Li6CaCu4B4O14 (space group R-3) by ML-r2SCAN+SOC -> valence spin splitting 0.0 meV